Properties predicted by machine learning for known or invented materials (not calculations):

* Ga4SnSb2Se in I-42m, evaluated at temperature T = 300 K: ML-r2SCAN+rVV10 τ_median of heat-conducting phonons 60 ps
* Ba3AsP in P21/c, at 300 K: ML-r2SCAN+rVV10 τ_median of heat-conducting phonons 8.5 ps
* Rb2Cu(TiO3)2 in P-1, at 300 K: ML-r2SCAN τ_median of heat-conducting phonons 3.35 ps
* Ba5Mg10Sn6Ge4O35 in P-1, at 300 K: ML-r2SCAN+U τ_median of heat-conducting phonons 13.5 ps
* La3NSe3 in C2/m, evaluated at temperature T = 300 K: ML-r2SCAN+rVV10 τ_median of heat-conducting phonons 7.8 ps
* CoAlO2(OH)2 in Pm, evaluated at temperature T = 300 K: ML-r2SCAN+rVV10 τ_median of heat-conducting phonons 12.5 ps
* Cs2Ca3Al2Ni2O10 in C2221, at 300 K: ML-r2SCAN τ_median of heat-conducting phonons 6.4 ps
* AgPdCoO4 in Imma, evaluated at temperature T = 300 K: ML-r2SCAN+U τ_median of heat-conducting phonons 9.2 ps